crystal & symmetry & functional & predicted band gap [eV] \\
\hline
Mg$_2$SiS$_2$O$_6$F$_8$ & #12 & ML-hybrid DFT (HSE06) & 8.43 \\
Al$_2$Ti$_4$Sc$_4$Te & #14 & ML-hybrid DFT (HSE06) & 0.00 \\
Ti$_4$Pt$_2$Ni$_2$Hf$_3$ & #6 & ML-hybrid DFT (HSE06) & 0.00 \\
C$_{14}$H$_8$BrCrHgNO$_3$ & #4 & ML-hybrid DFT (HSE06) & 3.36 \\
Al$_6$InSi & #166 & ML-hybrid DFT (HSE06) & 0.00 \\
HgZn2Se3 & Imm2 & ML-DD-RSH-CAM with spin-orbit coupling & 1.66 \\
stannite CoCu$_2$SiS$_4$ & - & ML-GW (G0W0@r²SCAN) & 1.34 \\
Rh$_3$Se$_2$ & #72 & ML-hybrid DFT (HSE06) & 0.00 \\